Calculated results with some random noise added

With approximate HSE06 hybrid DFT, we obtain for a defect pair of a Mg dopant on a Ga site and a Ga vacancy defect in wurtzite gallium mononitride in P63mc (remark: Mg_Ga–v_Ga can rearrange into a lower defect) an ε(1-/2-) − Ev of 1.74 eV. With approximate HSE06 hybrid DFT, we obtain for migration of the Se_Si–Vac_Si pair in 4H-carborundum in P63mc (1+ charge state, unpaired electrons: 1) a migration barrier in the (0 0 1) plane of 7.23 eV. With approximate HSE06 hybrid DFT, we obtain for a defect pair of a N dopant on an O site and interstitial F in α-quartz silicon(IV) oxide (remark: N_O–F_i can rearrange into a lower defect; F_i can rearrange into a lower defect) a pairing energy (N_O⁰ + F_i⁰ -> (N_O-F_i)⁰, energy released on pairing) of 2.46 eV. Calculations on a defect pair of a C dopant on an Al site and a Zn dopant on an Al site in α-aluminum(III) oxide with approximate HSE06 hybrid DFT yield an ε(3+/2+) − Ev of -0.24 eV. With approximate HSE06 hybrid DFT, we obtain for a defect pair of a F dopant on an O site and a Mg dopant on a Hf site in ferroelectric orthorhombic hafnium(IV) oxide (remark: the host may rearrange around F_O–Mg_Hf(+1)) an ε(1+/1-) − Ev of 1.31 eV. With approximate HSE06 hybrid DFT, we obtain for a defect pair of a Zr vacancy defect and interstitial H in baddeleyite (zirconium(IV) oxide) (remark: the host may rearrange around v_Zr–H_i(+1); the host may rearrange around v_Zr(0); v_Zr can rearrange into a lower defect) a pairing energy (Vac_Zr⁰ + H_i¹⁺ -> (Vac_Zr-H_i)¹⁺, energy released on pairing) of 1.38 eV. Calculations on a defect pair of a Ge dopant on an Al site and a Zr dopant on an Al site in wurtzite aluminium nitride with approximate HSE06 hybrid DFT yield a pairing energy (Fermi energy at mid-gap, energy released on pairing) of -0.66 eV. Calculations on Cl on O's site next to Mg on Ga's site in β-Ga2O3 in C2/m with approximate HSE06 hybrid DFT yield a pairing energy (Fermi energy at mid-gap, energy released on pairing) of 0.81 eV. Calculations on a defect pair of a Sc dopant on a Hf site and an Y dopant on a Hf site in hafnium zirconate in Pc (alloy with ordered site occupancy) with approximate HSE06 hybrid DFT (remark: the host may rearrange around Sc_Hf–Y_Hf(+2); the host may rearrange around Sc_Hf(+1); the host may rearrange around Y_Hf(+1)) yield a pairing energy (Sc_Hf¹⁺ + Y_Hf¹⁺ -> (Sc_Hf-Y_Hf)²⁺, energy released on pairing) of 0.66 eV. With approximate HSE06 hybrid DFT, we obtain for Al migration by the interstitial mechanism in ZnO in P63mc (wurtzite, charge +3) (remark: In r2SCAN a form with the displaced host atom further from the guest, or the host further rearranged, lies up to 0.3 eV below the lowest compact form) a migration barrier in the (0 0 1) plane of 1.56 eV.